1. Tl6CdCl8 [Fm-3m], (111) surface: ML-r²SCAN surface energy 0.12 J/m2
2. Ti4Te3 [Cmmm], (201) surface: ML-r²SCAN surface energy 0.50 J/m2
3. (130) LaBiO2Se surface [Cmcm]: ML-r²SCAN surface energy 0.60 J/m2
4. (120) Sc5As2Se surface [Pnma]: ML-r²SCAN+rVV10 surface energy 1.27 J/m2
5. Li2Be3NiB2 [Im-3m], (321) surface: ML-r²SCAN surface energy 1.24 J/m2
6. BaUNbO6 [P-31c], (0001) surface: ML-r²SCAN surface energy 0.64 J/m2
7. (201) Cs3KBe2Ge2Te8 surface [Cc]: ML-r²SCAN+rVV10 surface energy 0.26 J/m2
8. Sc3MgCo2 [R-3m], (01-15) surface: ML-r²SCAN surface energy 1.31 J/m2
9. erbium oxyorthosilicate (Er2SiO5) [P21/c], (10-1) surface: ML-r²SCAN surface energy 0.99 J/m2
10. (11-1) Ca3Y2Sc2Ga3N9 surface [P-1]: ML-r²SCAN+rVV10 surface energy 1.41 J/m2
11. (0001) AuTiCs2N2 surface [P63/mmc]: ML-LDA surface energy 0.14 J/m2
12. SrGa2SnN4 [I-42m], (100) surface: ML-r²SCAN surface energy 1.25 J/m2
13. Mn9Co16Si7 [Fm-3m], (311) surface: ML-r²SCAN surface energy 2.61 J/m2
14. (110) Ca8Al surface [I4/mmm]: ML-r²SCAN surface energy 0.51 J/m2
15. (100) Se2MnBO6 surface [Pna21]: ML-r²SCAN surface energy 0.34 J/m2
16. V2PN [P63/mmc], (0001) surface: ML-r²SCAN surface energy 2.19 J/m2
17. (111) Sn2Gd2S7 surface [C2/c]: ML-r²SCAN+rVV10 surface energy 0.59 J/m2
18. (201) Bi3RuO6 surface [P21/c]: ML-r²SCAN+rVV10 surface energy 0.74 J/m2
19. Ba2Pt5Au5 [R3], (11-23) surface: ML-r²SCAN surface energy 1.11 J/m2
20. NaCu6Au2Te3 [P4mm], (100) surface: ML-r²SCAN surface energy 0.41 J/m2
21. (0001) Sc4Cr2O9 surface [P-3c1]: ML-r²SCAN surface energy 1.64 J/m2
22. (110) Cs4NbO4 surface [I-4]: ML-r²SCAN surface energy 0.12 J/m2
23. Mg5Rh6Zn [Immm], (001) surface: ML-r²SCAN surface energy 1.74 J/m2
24. (0001) CaCdSe2 surface [P63/mmc]: ML-r²SCAN surface energy 0.45 J/m2